Task: estimate the ML-DFT-r2SCAN result for the (010) surface of CsEuMo2O8 in Pccm (from the bulk band edges).
Answer: valence band maximum below the vacuum level 5.58 eV

Task: estimate the ML model of the study of adsorption in HSE06 (starting from r2SCAN's structures) result for the (131) face of B$_3$Hf$_2$ in Cmcm, no. 63.
Answer: OH adsorption energy (HSE06) -2.12 eV

Task: estimate the ML-DFT-r2SCAN result for amorphous Nb68Ti17Bi15 (remark: a learned potential made the glass).
Answer: dens. 8.26 g/cm3

Task: estimate the ML-DFT-r2SCAN result for AsLaMg$_7$O$_{13}$Zn$_6$ in P1, no. 1.
Answer: electronic dielectric constant 4.03

Task: estimate the ML-r2SCAN+rVV10 result for KNaTe$_4$Tl$_2$ in I422, no. 97.
Answer: E$_{form}$ -0.60 eV atom⁻¹

Task: estimate the ML-RPBE result for the (0001) face of Bi$_4$P$_2$Se$_3$ in P-3m1, no. 164.
Answer: DFT-RPBE CH$_3$ adsorption energy 1.64 eV

Task: estimate the ML-DFT-r2SCAN result for F$_{18}$Hf$_2$K$_6$LiTl in P2$_1$, no. 4 (T = 300 K).
Answer: monoisotopic lattice thermal conductivity 0.57 W/mK

Task: estimate the ML-r2SCAN+rVV10 with HSE06 band edges result for ML PbI$_2$ in contact with PtTe (remark: this method failed a lab check).
Answer: n-type Schottky barrier height 0.56 eV

Q: What does ML-r2SCAN+rVV10 with HSE06 band edges give for Sc$_2$Se$_3$(001) on top of LiC(011)?
A: The valence band offset E$_v$(film) − E$_v$(substrate) is 2.22 eV.

Task: estimate the ML-r2SCAN+rVV10 result for a Zr(0001)/B$_6$O(0001) stack (remark: this method failed a lab check).
Answer: work of interfacial separation 4.72 J/m^2

Task: estimate the ML-r2SCAN+rVV10 result for AlGaS$_3$ in Cm, no. 8.
Answer: predicted band gap E$_g$ 2.40 eV

Q: What does ML-DFT-r2SCAN give for AgHgPb$_6$Sb$_4$Ti$_6$ in P3m1, no. 156?
A: The bulk modulus B is 70 GPa.